Surrogate-model predictions for materials that may not exist (not calculations).

- Ca2NaBiS4 [Fmm2, No. 42], La dopant on a Ca site (LaCa): ML-DD-RSH-CAM (remark: further charges may be stable) transition level ε(+/0) measured from the VBM 2.01 eV
- K2TeI6 [P2_1/c, No. 14], H interstitial (H_i): ML-HSE (remark: further charges may be stable) transition level ε(+/0) measured from the VBM 1.24 eV
- Pt3Hf2SnS12 [C2/m, No. 12], Sn antisite on the Pt site (SnPt): ML-r²SCAN with HSE06 band edges (remark: further charges may be stable) transition level ε(+/0) measured from the VBM 0.04 eV
- Ba3In2P2F18 [C222, No. 21], F self-interstitial (F_i): ML-HSE (remark: further charges may be stable) transition level ε(+/0) measured from the VBM 1.07 eV
- Zn3WN4 [Pmn2_1, No. 31], Sn dopant on a Zn site (SnZn): ML-r²SCAN with HSE06 band edges (remark: further charges may be stable) transition level ε(+/0) measured from the VBM 2.53 eV
- Na4TaNb3O12 [R3, No. 146], vacant O site (VO): ML-r²SCAN with HSE06 band edges (remark: further charges may be stable) transition level ε(+/0) measured from the VBM 4.33 eV
- WO3 [R-3c], interstitial O: ML-r²SCAN with HSE06 band edges (remark: further charges may be stable) transition level ε(+/0) measured from the VBM 1.49 eV
- CuNbS3 [Pnma], F on S's site: ML-HSE (remark: further charges may be stable) transition level ε(+/0) measured from the VBM 0.80 eV
- Cd3SiO5 [P4/nmm, No. 129], Pm dopant on a Cd site (PmCd): ML-HSE (remark: further charges may be stable; 4f levels left out) transition level ε(+/0) measured from the VBM 2.50 eV
- Sr3P4 [Fdd2, No. 43], O dopant on a P site (OP): ML-HSE (remark: further charges may be stable) transition level ε(+/0) measured from the VBM 0.55 eV
- barite-type SrBeF4, vacant F site (VF): ML-HSE (remark: further charges may be stable) transition level ε(+/0) measured from the VBM 7.74 eV
- KBH4 [P4_2/nmc, No. 137], Pb dopant on a B site (PbB): ML-r²SCAN with HSE06 band edges (remark: further charges may be stable) transition level ε(+/0) measured from the VBM 4.21 eV
- MgCdO2 [R-3m], interstitial Cd: ML-r²SCAN+rVV10 with HSE06 band edges (remark: further charges may be stable) transition level ε(+/0) measured from the VBM 2.88 eV
- Y3In8Ga21N32 [P-43m, No. 215], N antisite on the Ga site (NGa): ML-r²SCAN with HSE06 band edges (remark: further charges may be stable) transition level ε(+/0) measured from the VBM 1.45 eV
- Te4S9 [R-3, No. 148], vacant Te site (VTe): ML-r²SCAN+rVV10 with HSE06 band edges (remark: further charges may be stable) transition level ε(+/0) measured from the VBM 0.43 eV
- GeAs2Te4 [Pnma, No. 62], vacant As site (VAs): ML-HSE (remark: further charges may be stable) transition level ε(+/0) measured from the VBM 0.12 eV
- Cs2AgSb [Cmcm], In on Sb's site: ML-DD-RSH-CAM (remark: further charges may be stable) transition level ε(+/0) measured from the VBM 0.53 eV
- KTcO4 [I4_1/a, No. 88], H interstitial (H_i): ML-HSE (remark: further charges may be stable) transition level ε(+/0) measured from the VBM 3.12 eV
- CdAl4As4Te [R3m], Te on As's site: ML-r²SCAN with HSE06 band edges (remark: further charges may be stable) transition level ε(+/0) measured from the VBM 1.69 eV
- AgVO3 [Cm, No. 8], Si dopant on a vanadium site (Si_V): ML-r²SCAN with HSE06 band edges (remark: further charges may be stable) transition level ε(+/0) measured from the VBM 0.65 eV
- AcAlN2 [Pmc2_1, No. 26], vacant N site (VN): ML-DD-RSH-CAM (remark: further charges may be stable) transition level ε(+/0) measured from the VBM 2.20 eV
- Sb2Se3 [C2/m], interstitial Se: ML-r²SCAN+rVV10 with HSE06 band edges (remark: further charges may be stable) transition level ε(+/0) measured from the VBM 0.27 eV
- Al2Sn(BO3)2F2 [I4_1/amd, No. 141], vanadium dopant on a Sn site: ML-r²SCAN with HSE06 band edges (remark: further charges may be stable) transition level ε(+/0) measured from the VBM 1.91 eV
- Si3P4 [P-43m, No. 215], Ge interstitial (Ge_i): ML-HSE (remark: further charges may be stable) transition level ε(+/0) measured from the VBM 0.91 eV
- CaO [Fm-3m, No. 225], Sr dopant on a Ca site (SrCa): ML-r²SCAN with HSE06 band edges (remark: further charges may be stable) transition level ε(+/0) measured from the VBM 0.33 eV
- MoO2(SeO3) [P-1], S on O's site: ML-r²SCAN with HSE06 band edges (remark: further charges may be stable) transition level ε(+/0) measured from the VBM 1.70 eV
- Li4Ta3VO12 [R3, No. 146], vacant O site (Va_O): ML-DD-RSH-CAM (remark: further charges may be stable) transition level ε(+/0) measured from the VBM 4.88 eV
- In4Sn3O12 [P1, No. 1], Cr dopant on a Sn site (CrSn): ML-r²SCAN with HSE06 band edges (remark: further charges may be stable) transition level ε(+/0) measured from the VBM 1.73 eV
- SrHfS3 [Pnma], H on S's site: ML-r²SCAN with HSE06 band edges (remark: further charges may be stable) transition level ε(+/0) measured from the VBM 2.24 eV
- ZnGa3ON3 [P1, No. 1], S dopant on a N site (SN): ML-HSE (remark: further charges may be stable) transition level ε(+/0) measured from the VBM 2.62 eV
- RbLiCd3S4 [Cm, No. 8], H interstitial (H_i): ML-HSE (remark: further charges may be stable) transition level ε(+/0) measured from the VBM 2.28 eV
- AgCuCdSiSe4 [I-4, No. 82], Mg dopant on a Cu site (MgCu): ML-r²SCAN with HSE06 band edges (remark: further charges may be stable) transition level ε(+/0) measured from the VBM 1.34 eV